Estimates from a network trained on simulations for known or invented materials.

ML-r2SCAN gives a neutral vacant magnesium site in In₂Mg₅ [No. 72] (at the Mg-rich extreme) a ΔE_f of 0.5 eV. ML-r2SCAN predicts that a neutral vacant iron site in PdAl₉Fe₃ [No. 194] (at the Fe-rich extreme) has a ΔE_f of 1.3 eV. ML-r2SCAN predicts that a neutral vacant oxygen site in TaGdCa₂O₆ [No. 4] (at the O-rich extreme) has a ΔE_f of 6.9 eV. ML-r2SCAN predicts that a neutral vacant oxygen site in Ir₃Ge₂O₈ [No. 14] (at the O-rich extreme) has a ΔE_f of 3.1 eV. ML-r2SCAN+rVV10 predicts that a neutral vacant indium site in InSb₂Se₄ [No. 63] (at the In-rich extreme) has a ΔE_f of 0.5 eV. ML-r2SCAN predicts that a neutral vacant calcium site in CaZrO₃ (calcium zirconate) [No. 55] (at the Ca-rich extreme) has a ΔE_f of 9.8 eV. ML-r2SCAN gives a neutral N vacancy in Mn10GaSi9N20 [P1] (N-rich) a ΔE_f of 2.1 eV. ML-r2SCAN gives a neutral Zn vacancy in Ti2Zn2C3 [C2/m] (Zn-rich) a ΔE_f of 1.1 eV. ML-r2SCAN gives a neutral vacant nitrogen site in Ga₂FeN₃ [No. 115] (at the N-rich extreme) a ΔE_f of 2.3 eV. ML-r2SCAN predicts that a neutral vacant oxygen site in Bi₄Sr₈O₁₇ [No. 8] (at the O-rich extreme) has a ΔE_f of 1.3 eV. ML-r2SCAN gives a neutral Nb vacancy in SrNb2Te6 [P21/c] (Nb-rich) a ΔE_f of 2.8 eV. ML-r2SCAN+U predicts that a neutral vacant oxygen site in ordered PbHf₀.₅Ti₀.₅O₃ [No. 8] (at the O-rich extreme) has a ΔE_f of 5.4 eV.